Estimates for ideal, clean interfaces

## Pnma PtSi(100) on Pbca ZnAs(010)
ML-estimated r²SCAN+rVV10 results
remark: this method failed a lab check: work of separation
work of separation: 1.76 J/m²

## ScB12 (111) on top of CaAg (010)
ML-estimated r²SCAN+rVV10 results
work of separation: 2.96 J/m²

## Ta2Se3 (10-1) on top of Ta (110)
ML-estimated r²SCAN+rVV10 results
work of separation: 2.03 J/m²

## CuPd(110) on LaPO4(001) (monazite structure)
ML-estimated r²SCAN+rVV10 results
remark: this method failed a lab check: a work of adhesion's change between two substrates
work of separation: 0.89 J/m²

## TbN (100) on top of BaCl2 (100)
ML-estimated r²SCAN+rVV10 results
work of separation: 0.46 J/m²

## Au (100) on top of NbB (010)
ML-estimated r²SCAN+rVV10 results
work of separation: 3.74 J/m²

## K2PtS2 (011) on top of TlInS2 (0001)
ML-estimated r²SCAN+rVV10 results
work of separation: 0.41 J/m²

## Au (100) on top of Bi2Ru2O7 (100)
ML-estimated r²SCAN+rVV10 results
work of separation: 1.25 J/m²

## Rh (001)/BaWO4 (101) interface
ML-estimated r²SCAN+rVV10 results
remark: this method failed a lab check: a work of adhesion's change between two substrates
work of separation: 0.86 J/m²

## CuZn (110)/Ta-terminated tungsten carbide-structured TaN (10−12) interface
ML-estimated r²SCAN+rVV10 results
remark: this method has passed no lab check, and failed one on pairs that react
work of separation: 3.35 J/m²

## Im-3m Na(110) on P4/mmm CuAu(110)
ML-estimated r²SCAN+rVV10 results
work of separation: 1.57 J/m²

## Ca3BN3 (110) on top of NaBiO3 (0001)
ML-estimated r²SCAN+rVV10 results
work of separation: 1.26 J/m²